Estimated by a model fitted to DFT

Within surrogate r²SCAN+rVV10, rhombohedral CuAlO2(11-20) with a trirutile MgSb2O6(101) overlayer is found to have a work of separation per unit area of 1.2 J m-2. the interface between NiAl(110) and HfN(110) (rock salt structure) was studied in surrogate r²SCAN+rVV10 (remark: this method has passed no lab check, and failed one on pairs that react), where its interface separation energy equals 3.05 J m-2. Within surrogate r²SCAN+rVV10, orthorhombic RuB2(100) with a pyrite-type PdSb2(111) overlayer is found to have a work of separation per unit area of 2.72 J m-2. tetragonal Ta2Se(001) with a tetragonal MoSi2(101) overlayer was studied in surrogate r²SCAN+rVV10, where its work of separation per unit area equals 0.56 J m-2. cubic HoTe(100) with a hexagonal AuSn(10-11) overlayer was studied in surrogate r²SCAN+rVV10, where its work of separation per unit area equals 1.46 J m-2. orthorhombic CoB(110) with a bcc Mo(100) overlayer was studied in surrogate r²SCAN+rVV10, where its work of separation per unit area equals 5.39 J m-2. cubic PtAl(111) with a bcc Mo(110) overlayer was studied in surrogate r²SCAN+rVV10, where its work of separation per unit area equals 4.11 J m-2. cubic ZrOS(100) with a bcc W(110) overlayer was studied in surrogate r²SCAN+rVV10 (remark: this method failed a lab check: work of separation), where its work of separation per unit area equals 2.72 J m-2. trigonal Ti3O(10-10) with a B2 YAg(110) overlayer was studied in surrogate r²SCAN+rVV10, where its work of separation per unit area equals 2.59 J m-2. tetragonal V8N(110) with a cubic YPt3(110) overlayer was studied in surrogate r²SCAN+rVV10, where its work of separation per unit area equals 5.7 J m-2. Pm-3m Ni3Si(111) on Im-3m Na(100) was studied in surrogate r²SCAN+rVV10, where its work of separation per unit area equals 1.41 J m-2. Within surrogate r²SCAN+rVV10, bcc Ra(110) with a monoclinic TaSb2(10-1) overlayer is found to have a work of separation per unit area of 1.45 J m-2. Within surrogate r²SCAN+rVV10, cubic V3Sn(100) with a tetragonal YSi2(001) overlayer is found to have a work of separation per unit area of 2.94 J m-2. monoclinic Ba2Bi2O5(10-1) with an antifluorite Na2Te(111) overlayer was studied in surrogate r²SCAN+rVV10, where its work of separation per unit area equals 0.49 J m-2. Within surrogate r²SCAN+rVV10, tetragonal BaHfN2(001) with an orthorhombic PtGe2(101) overlayer (remark: this method failed a lab check: work of separation) is found to have a work of separation per unit area of 0.98 J m-2. P63mc Ru7B3(0001) on R-3m Bi2Te3(0001) was studied in surrogate r²SCAN+rVV10 (remark: this method failed a lab check: work of separation), where its work of separation per unit area equals 2.58 J m-2. orthorhombic Bi2SiO5(100) with an AlB2-type YSi2(10-10) overlayer was studied in surrogate r²SCAN+rVV10 (remark: this method failed a lab check: work of separation), where its work of separation per unit area equals 1.86 J m-2. cubic CaO(100) with a chalcopyrite CuAlTe2(110) overlayer was studied in surrogate r²SCAN+rVV10, where its work of separation per unit area equals 0.57 J m-2. Within surrogate r²SCAN+rVV10, Im-3m Cs(110) on Pnma LaYO3(100) (remark: this method failed a lab check: work of separation) is found to have a work of separation per unit area of 0.34 J m-2. SiC(110) [F-43m] with a SnSe(010) [Cmcm] overlayer was studied in surrogate r²SCAN+rVV10, where its work of separation per unit area equals 1.45 J m-2. Within surrogate r²SCAN+rVV10, antiperovskite Sr3BiN(110) with a tetragonal TaP(103) overlayer (remark: this method failed a lab check: work of separation) is found to have a work of separation per unit area of 1.15 J m-2. rhombohedral RbLuS2(10-14) with a bcc Nb(111) overlayer was studied in surrogate r²SCAN+rVV10 (remark: this method failed a lab check: work of separation), where its work of separation per unit area equals 1.36 J m-2. CuAu(101) on ZnTiO3(10−14) (ilmenite structure) was studied in surrogate r²SCAN+rVV10 (remark: this method failed a lab check: a work of adhesion's change between two substrates), where its interface separation energy equals 1.02 J m-2. R-3m RbTbSe2(10-14) on R-3m RbPrSe2(10-14) was studied in surrogate r²SCAN+rVV10, where its work of separation per unit area equals 0.98 J m-2.